# Values estimated by a neural network for possibly hypothetical materials

Q: What does an ML model of the study of adsorption in HSE06+D4 (starting from r²SCAN's structures) give for the (001) face of intermetallic Ca4La2In3Pt6 (#127)?
A: The sulfur adsorption energy E_ads at the HSE06-D4 level is -2.54 eV.

Task: estimate the ML-r2SCAN result for the (10-1) face of CrK2P2S7 (#12).
Answer: surface energy γ 0.15 J/m2

Task: estimate the ML-HSE06 result for Gd on Ba's site in Ba3SbN (P63/mmc) (remark: further charges may be stable; 4f levels left out).
Answer: (+/0) CTL above the VBM 1.41 eV

Q: What does ML-r²SCAN+rVV10 give for Cs2KGaP2 (cesium potassium gallium phosphide) (#216) (at 300 K)?
A: The lattice thermal conductivity κl in the absence of isotopic disorder is 0.87 W/m-K.